Machine-learning estimates, not calculations

Crystal & Theory & Remark & Work of separation W$_{sep}$ [J/m²] \\
\hline
film of Cmcm DyCl$_3$(010) on P2$_1$/c Pb$_2$O$_3$(10-1) & ML-r2SCAN+rVV10 & - & 0.3 \\
film of Pnma SrNbO$_3$(010) on P-6m2 MoC(10-10) & ML-r2SCAN+rVV10 & - & 3.2 \\
film of Al(111) on CaO(110) & ML-r2SCAN+rVV10 & this method failed a lab check: a work of adhesion's change between two substrates & 1.7 \\
film of R-3m RbLaO$_2$(0001) on P4$_1$2$_1$2 TeO$_2$(110) & ML-r2SCAN+rVV10 & - & 1 \\